Machine-learning estimates, not calculations

With ML-HSE06, we obtain for vacancy-mediated C diffusion on the N sublattice in orthorhombic disilicon dinitride oxide (#36) (charge state +2) a migration barrier of 3.74 eV.

Calculations on migration of the Sn interstitial in cuprite dicopper oxide (#224) (charge state +4) with estimated r2SCAN yield a migration barrier of 1.05 eV.